All values below are estimates from a machine-learned model of what the named method would give, not calculations or measurements. Some random noise has been added.

For an interstitial vanadium atom trapped by a vacancy with one Se on neighbouring lattice sites in silicon (remark: all defects neutral), the interstitial trapping energy at the estimated HSE06 level of theory is 2.73 eV.
Applied to C substituting for Si in the first coordination shell of the Y_Si substitutional defect in SiGe, ordered as zinc blende (the real alloy is random) (remark: all defects neutral), estimated HSE06 gives the pair binding energy as 0.53 eV.
Note on the 1NN complex of the Al_Si substitutional defect with a single H atom replacing Ge in SiGe, ordered as zinc blende (the real alloy is random): pair binding energy (neutral charge states, negative if unbound) with estimated HSE06 is 0.99 eV.
Modelling the Cu interstitial held at a vacancy with two N on neighbouring lattice sites in germanium (remark: all defects neutral) with estimated HSE06, one finds that the stepwise interstitial binding energy is about 2.7 eV.
The table lists the estimated HSE06 pair dissociation energy (energy needed to split the neutral pair into isolated neutral defects) for the first-neighbour pair formed by the Ge-on-Si substitution and a single Zr interstitial in silicon as about 0.36 eV.
Property: neutral-pair binding energy (positive when the pair is more stable than its separate neutral parts); system: a complex of a single O atom replacing Si and an interstitial B atom at nearest-neighbour separation in SiGe, ordered as zinc blende (the real alloy is random); estimated HSE06 value: 3.87 eV.
At the estimated HSE06 level, the neutral binding energy (referenced to the two isolated neutral defects, positive if pairing is favoured) for Bi at a site normally held by Si next to the Si vacancy in SiGe is 2.0 eV.
We consider a complex of one vacancy and one C and three Si on adjoining lattice sites in Ge (Fd-3m), for which the estimated HSE06 total binding energy (energy released on assembling the neutral cluster from isolated neutral defects) is -0.2 eV.
Here the neutral-pair binding energy (positive when the pair is more stable than its separate neutral parts) for a defect pair in germanium with substitutional Al next to a substitutional Cd atom is given by estimated HSE06 as about 0.26 eV.
In the case of the dopant-decorated vacancy Bi2TeV in Ge (Fd-3m), the vacancy-dopant cluster binding energy (amount by which the neutral cluster lies below all its isolated neutral parts) from estimated HSE06 is about 5.6 eV.
Entry for the complex formed when a single Na interstitial joins a monovacancy with three Zn substituted in its first shell in Si (Fd-3m): estimated HSE06 attachment energy (one extra neutral interstitial joining a neutral cluster, positive if bound) = 3.2 eV.
Estimated HSE06 | the first-neighbour pair formed by substitutional Zr on the Si site and W substituting for Ge in SiGe, ordered as zinc blende (the real alloy is random) | defect-pair binding energy (all species neutral, positive for attraction) | about 1.8 eV
The estimated HSE06 data give the interstitial-to-cluster binding energy for an extra H atom between lattice sites attached to the TeV complex in germanium (remark: all defects neutral) as 2.2 eV.
Estimated HSE06 predicts the pair binding energy (energy of the isolated neutral defects minus that of the neutral pair) for the Mg_Si substitutional defect adjacent to the S-on-Ge substitution in SiGe (F-43m) to be about 3.1 eV.
Density functional theory with estimated HSE06 puts the neutral-interstitial binding energy for a vacancy whose nearest neighbours include one Sb in Ge (Fd-3m) with the Nb interstitial attached at 2.7 eV.
